# A fitted model's guesses for real and hypothetical materials (not calculations)

compound; functional; remark; result
YPt2(100)/Mg(0001); ML-r2SCAN+rVV10; this method failed a lab check; work of separation (WoS) 2.48 J m⁻²
junction between In0.75Al0.25As and Al0.9375Ga0.0625As0.3125Sb0.6875, pseudomorphic on InAs(001); ML-HSE06 + SOC; this method failed a lab check; conduction band discontinuity ΔEc (positive if higher in Al0.9375Ga0.0625As0.3125Sb0.6875) 0.89 eV